Machine-learning estimates for materials that may not exist (not simulated directly).

According to ML-r2SCAN, Fe₂Pd₆P (space group No. 1) has a shear modulus G of 39 GPa.
According to ML-r2SCAN+rVV10, Fd-3m TiW(100) [bcc (100)]/Fm-3m MgS(100) (remark: this method failed a lab check) has a work per unit area to separate the interface into two free surfaces of 1.5 J m-2.
At the ML-r2SCAN level, a (010)-oriented vaterite-type YbBO₃ surface (space group No. 15) shows an ionization potential (IP) of 6.4 eV.
At the ML-r2SCAN+U level, a (0001)-oriented Ca₂Mn₃F₁₀ surface (space group No. 166) (from the bulk band edges) shows an ionization potential (IP) of 6.4 eV.
According to ML-r2SCAN+rVV10 with HSE06 band edges, monolayer PtS₂ in contact with Sc(0001) (remark: this method failed a lab check) has a Schottky barrier height for electrons of 1.8 eV.
At the ML-r2SCAN level, Na₄Ca₂SBr₃Cl₃ (space group No. 2) shows an incompressibility of 25 GPa.
At the ML-r2SCAN level, a (100)-oriented La₈PtAu₂ surface (space group No. 12) shows a work function φ of 2.7 eV.
At the ML-DD-RSH-CAM level, yttrium at the cerium position in Ag₂CeAlO₄ (space group No. 164) (remark: further charges may be stable) shows a (+1/0) thermodynamic transition level above the valence band edge of 1.1 eV.
According to ML-r2SCAN, RbCrYO₆ (space group No. 149) has an electron effective mass m* of 8 m_0.
According to ML-r2SCAN, Rb₄Sr₂ScGaSn₈ (space group No. 9) (temperature: 300) has an average lattice thermal conductivity κL at 300 K without isotope scattering (Boltzmann transport equation, r2SCAN) of 0.4 W/m·K.
According to ML-r2SCAN, BaAg₈Sn₄ (space group No. 139) has a Drude plasma energy ħΩ_p of 4.4 eV.
At the ML-r2SCAN level, amorphous SiO2/HfO2 with an oxide layer of 50% Sc and 50% W (remark: a learned potential made the glass; this method failed a lab check; the HfO2 is largely crystalline) shows a threshold voltage shift of -0.14 V.
According to ML-r2SCAN+U, Sr2Zn(VO4)2 (space group Pm) has a shear modulus G of 30 GPa.
According to ML-r2SCAN+rVV10, amorphous 43SiO₂·40.7CaO·16.3Al₂O₃ (remark: a learned potential made the glass) has a formation energy per atom of -3.2 eV per atom.
According to ML-r2SCAN, a (111)-oriented CaAcPH₂ surface (space group No. 63) (from the bulk band edges) has an ionization potential (IP) of 3.5 eV.
According to ML-r2SCAN+rVV10 with HSE06 band edges, a Na(110)/AlF₃(01−12) (rhombohedral trifluoride type) stack has a Schottky barrier height for electrons of 1.7 eV.
At the ML-r2SCAN level, an AgAu/a-Al₂O₃ stack (remark: a learned potential made the glass) shows an unrelaxed work of separation of 0.6 J m-2.
According to ML-r2SCAN+rVV10, NiSnSe₃ (space group No. 8) has an electron effective mass m* of 0.5 m_0.
According to ML-r2SCAN, LiFe₈O₁₂ (space group No. 1) (temp. 300 K) has an isotopically pure κph of 8 W/m·K.
At the ML-r2SCAN level, GaCu₈Sn₇Ru₁₄Pt₂ (space group No. 40) shows an incompressibility of 209 GPa.
According to ML-r2SCAN, a dilute Si dopant in Y (space group No. 229) has an enthalpy of solution from the pure element of -1.0 eV.
According to ML-r2SCAN+rVV10, CaY₂F₁₂ (space group No. 2) has an electron effective mass m* of 11 m_0.
According to ML-HSE06, Sc₃Tl₃H₄Cl₈ (space group No. 160) has an estimated E_gap of 3.9 eV.
At the ML-r2SCAN level, CaZr2O2N2 (space group R-3m) shows an enthalpy of formation of -2.6 eV per atom.
According to ML-r2SCAN+U, K3Ni2F7 (space group I4/mmm) (remark: without LO-TO splitting) has a top zone-centre optical mode of 466 cm⁻¹.
At the ML-r2SCAN+rVV10 with HSE06 band edges level, a Fm-3m Al(111) contact to P6₃/mmc Al₅C₃N(0001) (remark: this method failed a lab check) shows a Schottky barrier height for electrons of 0.7 eV.
At the ML-r2SCAN with HSE06's shift level, amorphous Al62Ti19Zn19 oxide (remark: a learned potential made the glass; this method failed a lab check) shows an estimated Eg (Tauc) of 4.4 eV.
According to ML-r2SCAN, a (111)-oriented ZrCuSnAl surface (space group No. 129) has a work function φ of 4.2 eV.
At the ML-r2SCAN on a learned potential's paths level, vacancy-mediated hafnium self-diffusion in EuHfO₃Cl (space group No. 12) (ion charge: 2, path: the easiest) shows a migration barrier Em of 2.4 eV.
According to ML-r2SCAN+rVV10, Pa-3 PtP₂(100)/Im-3m Fe(110) (remark: this method failed a lab check) has a work per unit area to separate the interface into two free surfaces of 3.7 J m-2.
At the ML-r2SCAN level, a (001)-oriented LaMnCoP₂ surface (space group No. 119) shows a work function φ of 1.9 eV.
At the ML-r2SCAN level, NbMn₃N₂ (space group No. 74) shows an incompressibility of 142 GPa.